Values estimated by a neural network for materials that may not exist:

When Ag2Br10Cs5In (space group P21) is calculated with ML-r²SCAN+rVV10, the average electron effective mass is 0.57 m₀.
We ran ML-r²SCAN+rVV10 on Al10Bi2GeP12Si2 (space group C2/m) and found that its average electron effective mass is 0.40 m₀.
When Li8SnSe6 (space group Pmn21) is calculated with ML-r2SCAN, the average electron effective mass is 0.61 m₀.
We ran ML-r²SCAN+rVV10 on Cl6InNaRb2 (space group I4/m) and found that its average electron effective mass is 0.59 m₀.
When K4Cu2SbAs (space group Amm2) is calculated with ML-r²SCAN+rVV10, the average electron effective mass is 0.42 m₀.
We ran ML-r2SCAN on Ag9AuSe3I4 (space group I-4) and found that its average electron effective mass is 0.168 m₀.
We ran ML-r²SCAN+U+rVV10 on Ce3U4OsBr8Cl16 (space group P21) and found that its average electron effective mass is 29 m₀.
When CrF6LiNi (space group Cmce) is calculated with ML-r²SCAN+U, the average electron effective mass is 6.1 m₀.
When Sr3Al2MoO8 (space group P-3m1) is calculated with ML-r²SCAN+U, the average electron effective mass is 4.1 m₀.
When F8GaHg2K (space group P2/m) is calculated with ML-r2SCAN, the average electron effective mass is 0.58 m₀.
When O4Y2 (space group P3121) is calculated with ML-r²SCAN, without spin-orbit coupling, over all directions, the average electron effective mass is 2.07 m₀.
We ran ML-r²SCAN+U on Cr2InO16Sb2Sc3 (space group P-1) and found that its average electron effective mass is 5.8 m₀.
We ran ML-r²SCAN+rVV10 on C10H8Cl2Li2O2 (space group P-1) and found that its average electron effective mass is 4.8 m₀.
When CsIO3 (space group R3c) is calculated with ML-r2SCAN, the average electron effective mass is 0.77 m₀.
We ran ML-r2SCAN on Be2H32K13Ta3 (space group P1) and found that its average electron effective mass is 2.48 m₀.
We ran ML-r²SCAN+rVV10 on Bi2K4Zn (space group C2221) and found that its average electron effective mass is 0.191 m₀.
When CH4NaPO3F·H2O (space group Pc) is calculated with ML-r²SCAN+rVV10, the average electron effective mass is 0.75 m₀.
When C6H9N3O (space group P-1) is calculated with ML-r²SCAN+rVV10, the average electron effective mass is 4.8 m₀.
We ran ML-r²SCAN+rVV10 on NpRaS3 (space group P31c) and found that its average electron effective mass is 5.9 m₀.
When B8Ba2Mg2O13Te4 (space group Pnma) is calculated with ML-r2SCAN, the average electron effective mass is 1.12 m₀.
When CsHf2I9 (space group P2/c) is calculated with ML-r²SCAN+rVV10, the average electron effective mass is 2.33 m₀.
When BGaO6Sn2 (space group P-1) is calculated with ML-r²SCAN+rVV10, the average electron effective mass is 0.80 m₀.
We ran ML-r²SCAN+rVV10 on Cl2Na2SSn (space group Aem2) and found that its average electron effective mass is 0.44 m₀.
When Mn2O13P4 (space group P21/c) is calculated with ML-r2SCAN, the average electron effective mass is 7.6 m₀.